Output of a DFT surrogate

Within ML-r²SCAN with hybrid band edges, amorphous ThTiO₄ in contact with 4H-SiC (remark: a learned potential made the glass; this method failed a lab check) is found to have an electron barrier of 0.08 eV.

amorphous In0.7Y0.3O1.29N0.14 on GaN was studied in ML-r²SCAN with hybrid band edges (remark: a learned potential made the glass; this method failed a lab check), where its electron barrier equals -1.08 eV.

amorphous Pr0.7Ti0.3O1.65 on GaN was studied in ML-r²SCAN with hybrid band edges (remark: a learned potential made the glass; this method failed a lab check; 4f levels left out), where its electron barrier equals 1.58 eV.

amorphous Ti₀.₆Hf₀.₄O₁.₄₅N₀.₃₆ in contact with gallium nitride was studied in ML-r²SCAN with hybrid band edges (remark: a learned potential made the glass; this method failed a lab check), where its electron barrier equals 0.46 eV.

Within ML-r²SCAN with hybrid band edges, amorphous Ho₀.₆Al₀.₄O₁.₅ in contact with 4H-SiC (remark: a learned potential made the glass; this method failed a lab check; 4f levels left out) is found to have an electron barrier of 0.52 eV.

Within ML-r²SCAN with hybrid band edges, amorphous Zn₀.₃Ga₀.₇O₂ in contact with gallium nitride (remark: a learned potential made the glass; this method failed a lab check) is found to have an electron barrier of 0.56 eV.

amorphous LuTaO4 on InAs was studied in ML-r²SCAN with hybrid band edges (remark: a learned potential made the glass; this method failed a lab check), where its electron barrier equals 3.10 eV.

Within ML-r²SCAN with hybrid band edges, amorphous Al0.6B0.4O1.5 on Si (remark: a learned potential made the glass; this method failed a lab check) is found to have an electron barrier of 2.17 eV.

Within ML-r²SCAN with hybrid band edges, amorphous Ta₀.₉B₀.₁O₂.₄ in contact with 4H-SiC (remark: a learned potential made the glass; this method failed a lab check) is found to have an electron barrier of 0.37 eV.

Within ML-r²SCAN with hybrid band edges, amorphous zirconia in contact with 1L tungsten disulfide (remark: a learned potential made the glass; this method failed a lab check) is found to have an electron barrier of 1.41 eV.

amorphous Mg0.8Ca0.2O1 on Si was studied in ML-r²SCAN with hybrid band edges (remark: a learned potential made the glass; this method failed a lab check), where its electron barrier equals 1.36 eV.

amorphous Hf₀.₉Mg₀.₁O₁.₉ in contact with 1L molybdenum diselenide was studied in ML-r²SCAN with hybrid band edges (remark: a learned potential made the glass; this method failed a lab check), where its electron barrier equals 2.06 eV.